Estimates for ideal, clean interfaces

ML-estimated r2SCAN+rVV10 run on Pm-3m ScPt3(111) on P6/mmm SrPd5(0001) finished: work of separation (WoS) = 3.61 J/m^2
ML-estimated r2SCAN+rVV10 run on Pt₃Sn(111) on top of RuB₂(210) (ruthenium diboride structure) (remark: this method has passed no lab check, and failed one on pairs that react) finished: interfacial cleavage energy = 3.25 J/m^2
ML-estimated r2SCAN+rVV10 run on P6₃/mmc Ta₃AlC₂(0001)/I4/mmm TiAl₃(112) junction finished: work of separation (WoS) = 4.25 J/m^2
ML-estimated r2SCAN+rVV10 run on P3̄m1 Ti₂O(011̄1)/Pm3̄m YAg(110) junction finished: work of separation (WoS) = 2.15 J/m^2
ML-estimated r2SCAN+rVV10 run on C2/m Nb₂Se(001)/Cmcm ZrSi₂(021) junction finished: work of separation (WoS) = 1.19 J/m^2
ML-estimated r2SCAN+rVV10 run on Pnnm OsP₂(001)/P6₃/mmc MoSe₂(0001) junction finished: work of separation (WoS) = 0.86 J/m^2
ML-estimated r2SCAN+rVV10 run on Pnma TiB(101) on P6/mmm AlB2(10-12) finished: work of separation (WoS) = 3.97 J/m^2
ML-estimated r2SCAN+rVV10 run on F4̄3m NiMnSb(111)/C2/c Ta₂O₅(100) junction (remark: this method failed a lab check: work of separation) finished: work of separation (WoS) = 1.65 J/m^2
ML-estimated r2SCAN+rVV10 run on Fm3̄m GeTe(100)/P4̄2m AgIn₅Se₈(001) junction finished: work of separation (WoS) = 0.43 J/m^2
ML-estimated r2SCAN+rVV10 run on Fm3̄m K₂SnCl₆(110)/Pnma GdScO₃(001) junction finished: work of separation (WoS) = 1.15 J/m^2
ML-estimated r2SCAN+rVV10 run on CuPd(110) on top of TiO₂(001) (brookite structure) (remark: this method failed a lab check: a work of adhesion's change between two substrates) finished: interfacial cleavage energy = 1.2 J/m^2
ML-estimated r2SCAN+rVV10 run on I4/mcm Zr₂Si(101)/Fm3̄m GdSb(100) junction finished: work of separation (WoS) = 2.12 J/m^2
ML-estimated r2SCAN+rVV10 run on P21/m HfTe3(001) on Fm-3m Na2S(111) (remark: this method failed a lab check: work of separation) finished: work of separation (WoS) = 0.34 J/m^2
ML-estimated r2SCAN+rVV10 run on Fm3̄m NbC(100)/C2/m TiO(201̄) junction finished: work of separation (WoS) = 2.38 J/m^2
ML-estimated r2SCAN+rVV10 run on Fm3̄m VH₂(110)/I4/m Nb₄N₅(100) junction finished: work of separation (WoS) = 2.3 J/m^2
ML-estimated r2SCAN+rVV10 run on I4/mmm TiAl3(101) on Cmcm TiSi2(010) finished: work of separation (WoS) = 3.41 J/m^2
ML-estimated r2SCAN+rVV10 run on Im3̄m Na(110)/Fm3̄m PaN(111) junction finished: work of separation (WoS) = 1.18 J/m^2
ML-estimated r2SCAN+rVV10 run on P3̄1m Ta₂N(112̄1̄)/Imm2 Cu₂GeTe₃(010) junction finished: work of separation (WoS) = 2.06 J/m^2
ML-estimated r2SCAN+rVV10 run on Pm3̄m BaNbO₃(111)/Pm3̄m FeCo(110) junction finished: work of separation (WoS) = 3.24 J/m^2
ML-estimated r2SCAN+rVV10 run on P2/c ScTaO₄(111̄)/I4/mcm BaTe₂(112) junction finished: work of separation (WoS) = 0.96 J/m^2
ML-estimated r2SCAN+rVV10 run on Fm3̄m LaH₂(111)/P4/mbm Nb₃B₂(111) junction finished: work of separation (WoS) = 2.42 J/m^2
ML-estimated r2SCAN+rVV10 run on C2/c Ta6S(001) on Fm-3m Ag(110) finished: work of separation (WoS) = 3.26 J/m^2
ML-estimated r2SCAN+rVV10 run on F4̄3m CdSe(100)/P3₁21 BaZnO₂(101̄2) junction finished: work of separation (WoS) = 1.62 J/m^2
ML-estimated r2SCAN+rVV10 run on Pbcn Mo₂C(010)/F4̄3m GaN(110) junction (remark: this method failed a lab check: work of separation) finished: work of separation (WoS) = 3.13 J/m^2
ML-estimated r2SCAN+rVV10 run on Cmcm ZrSi₂(001)/Pnma Ba₃GeO(010) junction (remark: this method failed a lab check: work of separation) finished: work of separation (WoS) = 1.15 J/m^2
ML-estimated r2SCAN+rVV10 run on Fd3̄m Bi₂Ir₂O₇(100)/C2/c BiVO₄(010) junction (remark: this method failed a lab check: work of separation) finished: work of separation (WoS) = 1.04 J/m^2
ML-estimated r2SCAN+rVV10 run on Pm3̄m TiIr₃(110)/Fm3̄m ZrN(100) junction finished: work of separation (WoS) = 3.43 J/m^2
ML-estimated r2SCAN+rVV10 run on Fddd TiSi₂(111)/Pnma Ni₂Si(101) junction finished: work of separation (WoS) = 3.4 J/m^2
ML-estimated r2SCAN+rVV10 run on Pnma SrRuO3(010) on C2/m NbSb2(001) finished: work of separation (WoS) = 3.52 J/m^2
ML-estimated r2SCAN+rVV10 run on R-3c AlF3(11-20) on Pnna GeAsSe(001) finished: work of separation (WoS) = 0.22 J/m^2
ML-estimated r2SCAN+rVV10 run on P6₃/mcm Y₅Si₃(101̄0)/R32 Ni₃Se₂(101̄1) junction finished: work of separation (WoS) = 2.42 J/m^2
ML-estimated r2SCAN+rVV10 run on Fm-3m Ir2P(100) on Pa-3 MgSe2(100) (remark: this method failed a lab check: work of separation) finished: work of separation (WoS) = 2.35 J/m^2